Estimated by a model fitted to DFT

formula & theory & remark & ideal work of separation (W$_{sep}$) [J/m2] \\
\hline
Pmmn Cu3Al(100) on P42/mnm GeO2(100) & ML-predicted r2SCAN+rVV10 & this method failed a lab check: work of separation & 1.25 \\
Fm-3m CaF2(110) on Fm-3m PbSe(110) & ML-predicted r2SCAN+rVV10 & - & 0.4 \\
P63/mmc Nb2AlC(0001) on I4/mcm TiSb2(101) & ML-predicted r2SCAN+rVV10 & - & 3.56 \\
Pm-3m SrZrO3(100) on R-3m CuGaO2(11-20) & ML-predicted r2SCAN+rVV10 & - & 1.54 \\
P63/mmc AgAlO2(10-10) on Pm-3m CsAu(100) & ML-predicted r2SCAN+rVV10 & - & 0.75 \\
C49 ZrSi$_{2}$ (001)/cubic LaN (100) & ML-predicted r2SCAN+rVV10 & this method failed a lab check: work of separation & 1.61 \\
fcc Rh (111)/tetragonal Th$_{2}$N$_{2}$Te (101) & ML-predicted r2SCAN+rVV10 & this method failed a lab check: work of separation & 1.72 \\
tetragonal WSi$_{2}$ (001)/orthorhombic CoB (110) & ML-predicted r2SCAN+rVV10 & - & 4.01 \\
D022 NbGa$_{3}$ (112)/C15 YRh$_{2}$ (110) & ML-predicted r2SCAN+rVV10 & - & 3.28 \\
Fd-3m MgCu2(100) on P42/mnm RuIn3(001) & ML-predicted r2SCAN+rVV10 & this method failed a lab check: work of separation & 2.34 \\
cubic SrHg (100)/cubic ZrC (100) & ML-predicted r2SCAN+rVV10 & - & 1.41 \\
fcc Pb (100)/tetragonal TiAl (110) & ML-predicted r2SCAN+rVV10 & - & 1.63 \\